Machine-learning estimates, not calculations

orthorhombic CaAg(111)/rhombohedral KBrO3(11-20) junction; ML-predicted r2SCAN+rVV10 (remark: this method failed a lab check: work of separation); work per unit area to separate the interface into two free surfaces 1.7 J/m2
cubic ScPd3(100)/hexagonal Zr5Al3C(10-10) junction; ML-predicted r2SCAN+rVV10; work per unit area to separate the interface into two free surfaces 4.2 J/m2
fcc Cu(111)/cubic Mg2Sn(111) junction; ML-predicted r2SCAN+rVV10 (remark: this method failed a lab check: work of separation); work per unit area to separate the interface into two free surfaces 1.6 J/m2
tetragonal Ta2Ni(110)/cubic GeTe(100) junction; ML-predicted r2SCAN+rVV10 (remark: this method failed a lab check: work of separation); work per unit area to separate the interface into two free surfaces 3.5 J/m2
orthorhombic RuGa2(010)/cubic BAs(110) junction; ML-predicted r2SCAN+rVV10; work per unit area to separate the interface into two free surfaces 1.8 J/m2
face-centered cubic Pd(111)/tetragonal Mo5Ge3(110) junction; ML-predicted r2SCAN+rVV10; work per unit area to separate the interface into two free surfaces 4.4 J/m2
CuAu-I-type MnPt(101)/hexagonal Ru(0001) junction; ML-predicted r2SCAN+rVV10; work per unit area to separate the interface into two free surfaces 4.6 J/m2
inverse perovskite Ti3AlN(110)/hexagonal CuScO2(11-22) junction; ML-predicted r2SCAN+rVV10 (remark: this method failed a lab check: work of separation); work per unit area to separate the interface into two free surfaces 3.6 J/m2
hexagonal SrAg5(0001)/face-centered cubic Al(100) junction; ML-predicted r2SCAN+rVV10; work per unit area to separate the interface into two free surfaces 2.1 J/m2
cubic AcH2(110)/trigonal CaCd2Sb2(0001) junction; ML-predicted r2SCAN+rVV10 (remark: this method failed a lab check: work of separation); work per unit area to separate the interface into two free surfaces 1.2 J/m2
α-Li2O(111)/cubic SrCl2(111) junction; ML-predicted r2SCAN+rVV10; work per unit area to separate the interface into two free surfaces 0.2 J/m2
inverse perovskite Ti3InN(100)/cubic ScAl3(100) junction; ML-predicted r2SCAN+rVV10; work per unit area to separate the interface into two free surfaces 3.8 J/m2
corundum-type In2O3(11−20) with a Bi(0001) overlayer; ML-predicted r2SCAN+rVV10 (remark: this method failed a lab check: a work of adhesion's change between two substrates); reversible work per unit area to separate the interface into two free surfaces 0.5 J/m2
rhombohedral Sb2TeSe2(0001)/rhombohedral BaGeF6(11-20) junction; ML-predicted r2SCAN+rVV10; work per unit area to separate the interface into two free surfaces 0.2 J/m2
orthorhombic HfSi(210)/A15 W(100) junction; ML-predicted r2SCAN+rVV10; work per unit area to separate the interface into two free surfaces 4.8 J/m2
cubic Cu3Au(110)/SiO2(110) [I-42d] junction; ML-predicted r2SCAN+rVV10 (remark: this method failed a lab check: work of separation); work per unit area to separate the interface into two free surfaces 1.5 J/m2
TiAl3-type NbGa3(112)/orthorhombic ZrGeTe4(010) junction; ML-predicted r2SCAN+rVV10 (remark: this method failed a lab check: work of separation); work per unit area to separate the interface into two free surfaces 0.6 J/m2
I4/mmm ZrH2(101) on I4/mmm La2BiO2(103); ML-predicted r2SCAN+rVV10; work per unit area to separate the interface into two free surfaces 1.1 J/m2
TiN(001) on YAlO3(001) (orthorhombic perovskite structure); ML-predicted r2SCAN+rVV10 (remark: this method failed a lab check: a work of adhesion's change between two substrates); reversible work per unit area to separate the interface into two free surfaces 1.5 J/m2
R-3m RbPrSe2(0001) on P-3m1 SrZn2As2(0001); ML-predicted r2SCAN+rVV10; work per unit area to separate the interface into two free surfaces 0.5 J/m2
cubic LaSe(100)/half-Heusler NdPdBi(100) junction; ML-predicted r2SCAN+rVV10 (remark: this method failed a lab check: work of separation); work per unit area to separate the interface into two free surfaces 1.2 J/m2
I-42d CuPN2(100) on P42/mnm MgF2(100); ML-predicted r2SCAN+rVV10; work per unit area to separate the interface into two free surfaces 0.7 J/m2
orthorhombic BaAg2(112)/D019 Ti3Al(10-10) junction; ML-predicted r2SCAN+rVV10; work per unit area to separate the interface into two free surfaces 2 J/m2
cubic spinel ZnAl2S4(100)/cubic BAs(100) junction; ML-predicted r2SCAN+rVV10; work per unit area to separate the interface into two free surfaces 1.7 J/m2